{"compound": "amorphous Sc₁₃.₅Hf₁₂.₄Al₁₁.₆O₆₂.₅", "method": "ML-r2SCAN+rVV10", "remark": "a learned potential made the glass", "formation energy per atom [eV atom⁻¹]": -3.6}
{"compound": "amorphous Sn₂₁.₆Ga₁₂Si₁.₈O₆₄.₇", "method": "ML-r2SCAN+rVV10", "remark": "a learned potential made the glass", "formation energy per atom [eV atom⁻¹]": -1.9}
{"compound": "amorphous Sn61Ga19Al14Zn6 oxide", "method": "ML-r2SCAN+rVV10", "remark": "a learned potential made the glass", "formation energy per atom [eV atom⁻¹]": -2.0}
{"compound": "amorphous Si72Fe28 oxynitride with 22% N", "method": "ML-r2SCAN+rVV10", "remark": "a learned potential made the glass", "formation energy per atom [eV atom⁻¹]": -2.3}
{"compound": "amorphous CoHfB (atomic ratio Co:Hf:B = 56:33:11)", "method": "ML-r²SCAN", "remark": "a learned potential made the glass", "formation energy per atom [eV atom⁻¹]": -0.2}
{"compound": "amorphous Ga20Sb17Zr58Se5", "method": "ML-r2SCAN+rVV10", "remark": "a learned potential made the glass", "formation energy per atom [eV atom⁻¹]": -0.6}
{"compound": "amorphous Al80La17Ti3 oxide", "method": "ML-r2SCAN+rVV10", "remark": "a learned potential made the glass", "formation energy per atom [eV atom⁻¹]": -3.3}
{"compound": "amorphous WSi (atomic ratio W:Si = 72:28)", "method": "ML-r²SCAN", "remark": "a learned potential made the glass", "formation energy per atom [eV atom⁻¹]": 0.2}
{"compound": "amorphous Sn57In23Sb20 oxide", "method": "ML-r2SCAN+rVV10", "remark": "a learned potential made the glass", "formation energy per atom [eV atom⁻¹]": -1.7}
{"compound": "amorphous WSiBP (atomic ratio W:Si:B:P = 8:69:5:18)", "method": "ML-r²SCAN", "remark": "a learned potential made the glass", "formation energy per atom [eV atom⁻¹]": 0.2}
{"compound": "amorphous Zr₁₉.₈Nb₁₁.₆O₆₈.₆", "method": "ML-r2SCAN+rVV10", "remark": "a learned potential made the glass", "formation energy per atom [eV atom⁻¹]": -3.3}
{"compound": "amorphous Ta92Pd8 oxynitride with 85% N", "method": "ML-r2SCAN+rVV10", "remark": "a learned potential made the glass", "formation energy per atom [eV atom⁻¹]": -1.5}
{"compound": "amorphous Ta45Hf36Al19 oxide", "method": "ML-r2SCAN+rVV10", "remark": "a learned potential made the glass", "formation energy per atom [eV atom⁻¹]": -3.3}
{"compound": "amorphous B₂₄.₄Nb₆.₂Ti₅.₈O₆₃.₆", "method": "ML-r2SCAN+rVV10", "remark": "a learned potential made the glass", "formation energy per atom [eV atom⁻¹]": -2.7}
{"compound": "amorphous Zn₁₄.₁Si₁₁.₅Ga₅.₉W₅.₆O₆₂.₈", "method": "ML-r2SCAN+rVV10", "remark": "a learned potential made the glass", "formation energy per atom [eV atom⁻¹]": -2.3}
{"compound": "amorphous Zr–Si–O–N (18.9 at.% Zr, 17.4 at.% Si, 45.9 at.% O and 17.8 at.% N)", "method": "ML-r2SCAN+rVV10", "remark": "a learned potential made the glass", "formation energy per atom [eV atom⁻¹]": -2.7}
{"compound": "amorphous Ta₁₃.₇Ti₁₁.₅Si₅.₉O₆₈.₉", "method": "ML-r2SCAN+rVV10", "remark": "a learned potential made the glass", "formation energy per atom [eV atom⁻¹]": -3.1}
{"compound": "amorphous CaGaLa (atomic ratio Ca:Ga:La = 73:20:7)", "method": "ML-r²SCAN", "remark": "a learned potential made the glass", "formation energy per atom [eV atom⁻¹]": 0.0}
{"compound": "amorphous Bi₁₅.₆Si₁₄.₈B₆.₇O₆₃", "method": "ML-r2SCAN+rVV10", "remark": "a learned potential made the glass", "formation energy per atom [eV atom⁻¹]": -2.2}
{"compound": "amorphous FeTiP (atomic ratio Fe:Ti:P = 79:5:16)", "method": "ML-r²SCAN", "remark": "a learned potential made the glass", "formation energy per atom [eV atom⁻¹]": -0.1}
{"compound": "amorphous Sn76Mo18Mg6 oxide", "method": "ML-r2SCAN+rVV10", "remark": "a learned potential made the glass", "formation energy per atom [eV atom⁻¹]": -1.9}
{"compound": "amorphous Si71N11Zr13H5 at 2.535 g/cm³", "method": "ML-r2SCAN+rVV10", "remark": "a learned potential made the glass", "formation energy per atom [eV atom⁻¹]": -0.1}
{"compound": "amorphous FeHfCoB (atomic ratio Fe:Hf:Co:B = 74:5:5:16)", "method": "ML-r²SCAN", "remark": "a learned potential made the glass", "formation energy per atom [eV atom⁻¹]": 0.0}
{"compound": "amorphous GeAsSeS (atomic ratio Ge:As:Se:S = 69:8:17:6)", "method": "ML-r2SCAN+rVV10", "remark": "a learned potential made the glass", "formation energy per atom [eV atom⁻¹]": 0.1}